Approximate values from a learned model.

With ML-DFT (r2SCAN), we obtain for CaTiMnCN2 [C2/m] a maximum local magnetic moment of 2.3 Bohr magnetons.
With ML-DFT (r2SCAN), we obtain for distrontium divanadate [C2/m] a maximum local magnetic moment of 0.8 Bohr magnetons.
With ML-r2SCAN+U, we obtain for Ba15BiGa8Mo8O48 [Pm] a maximum local magnetic moment of 0.7 Bohr magnetons.
Calculations on CrV2O7 [P21] with ML-r2SCAN+U yield a maximum local magnetic moment of 1.7 Bohr magnetons.
Calculations on VWO4 [P2/c] with ML-r2SCAN+U yield a maximum local magnetic moment of 1.8 Bohr magnetons.
Calculations on Rh5Ir3 [Cmmm] with ML-DFT (r2SCAN) yield a maximum local magnetic moment of 0.37 Bohr magnetons.
Calculations on LaNiHf2N4 [Cmcm] with ML-DFT (r2SCAN) yield a maximum local magnetic moment of 0.6 Bohr magnetons.
With ML-r2SCAN+D4, we obtain for ZrCo4N2 [R-3m] a maximum local magnetic moment of 1.6 Bohr magnetons.